Estimates for ideal, clean interfaces

compound & functional & remark & result \\
\hline
wurtz-stannite Cu$_{2}$HgSiS$_{4}$ (110) with a zircon-type YVO$_{4}$ (110) overlayer & ML-predicted r²SCAN+rVV10 & - & work per unit area to separate the interface into two free surfaces 0.53 J/m^2 \\
cubic GeTe (100) with a tetragonal AlInP$_{2}$ (100) [zincblende (110)] overlayer & ML-predicted r²SCAN+rVV10 & - & work per unit area to separate the interface into two free surfaces 0.66 J/m^2 \\
cubic VH$_{2}$ (111) with a tetragonal FePt (100) overlayer & ML-predicted r²SCAN+rVV10 & - & work per unit area to separate the interface into two free surfaces 3.66 J/m^2 \\
Pm-3m ScPt3(100) on P63/mmc VP(10-10) & ML-predicted r²SCAN+rVV10 & - & work per unit area to separate the interface into two free surfaces 3.45 J/m^2 \\
tetragonal Y$_{2}$BiO$_{2}$ (103) with a tetragonal CuAl$_{2}$ (101) overlayer & ML-predicted r²SCAN+rVV10 & - & work per unit area to separate the interface into two free surfaces 1.39 J/m^2 \\
CuAu(101) on Ni2Si(101) (Co2Si structure) & ML-predicted r²SCAN+rVV10 & this method has passed no lab check, and failed one on pairs that react & reversible work per unit area to separate the interface into two free surfaces 2.96 J/m^2 \\
orthorhombic Cs$_{2}$S$_{3}$ (110) with a tetragonal BaTe$_{3}$ (100) overlayer & ML-predicted r²SCAN+rVV10 & - & work per unit area to separate the interface into two free surfaces 0.42 J/m^2 \\
rhombohedral SrSn$_{2}$As$_{2}$ (0001) with a fcc Ag (111) overlayer & ML-predicted r²SCAN+rVV10 & - & work per unit area to separate the interface into two free surfaces 0.98 J/m^2 \\